ML-r2SCAN+rVV10 gives monoclinic 2,5-dithiobiurea (C$_2$H$_6$N$_4$S$_2$) in C2/c, #15 a predicted smallest direct band-gap energy E$_g$,dir of 3.7 eV.

ML-HSE06 predicts that CrTiNbO6 in P312 has a predicted smallest direct band-gap energy E$_g$,dir of 3.4 eV.

ML-r2SCAN predicts that TbVO2(SnO3)2 in F222 (remark: 4f levels left out) has a predicted smallest direct band-gap energy E$_g$,dir of 3.0 eV.

ML-HSE06 gives monoclinic Cs$_{17}$PIrC$_{17}$Se$_4$O$_9$ in P2$_1$/c, #14 a predicted smallest direct band-gap energy E$_g$,dir of 1.4 eV.

ML-r2SCAN+U gives orthorhombic NaTeO$_4$ in Cmmm, #65 a predicted smallest direct band-gap energy E$_g$,dir of 1.2 eV.

ML-HSE06 gives triclinic LuGeSbO$_5$ in P1, #1 a predicted smallest direct band-gap energy E$_g$,dir of 4.3 eV.

ML-r2SCAN+rVV10 gives Ba2CsAsS5 in Cmc21 a predicted smallest direct band-gap energy E$_g$,dir of 1.2 eV.

ML-r2SCAN+rVV10 gives orthorhombic Fr$_4$AtBr$_3$ in Cmmm, #65 a predicted smallest direct band-gap energy E$_g$,dir of 3.5 eV.

ML-r2SCAN+rVV10 predicts that monoclinic Cs$_3$TlBr$_6$ in P2$_1$/c, #14 has a predicted smallest direct band-gap energy E$_g$,dir of 2.2 eV.

ML-HSE06+D3 predicts that SnBrCl3 in Cmc21 has a predicted smallest direct band-gap energy E$_g$,dir of 3.6 eV.

ML-r2SCAN gives monoclinic Sr$_2$Ca(BO$_3$)$_2$ in C2/m, #12 a predicted smallest direct band-gap energy E$_g$,dir of 4.7 eV.

ML-r2SCAN+rVV10 predicts that tetragonal K$_2$ZnTe$_4$ in I-42d, #122 has a predicted smallest direct band-gap energy E$_g$,dir of 1.1 eV.

ML-HSE06 predicts that triclinic Li$_2$Ca$_5$Si$_4$O$_{14}$ in P-1, #2 has a predicted smallest direct band-gap energy E$_g$,dir of 6.5 eV.

ML-HSE06 gives rhombohedral Rb$_7$BaLu$_2$Ga$_{15}$O$_{30}$ in R32, #155 a predicted smallest direct band-gap energy E$_g$,dir of 4.5 eV.

ML-HSE06 gives NaSrLuO3 in P21/c a predicted smallest direct band-gap energy E$_g$,dir of 4.9 eV.

ML-r2SCAN gives rhombohedral GeSbS$_2$I in R-3m, #166 a predicted smallest direct band-gap energy E$_g$,dir of 1.1 eV.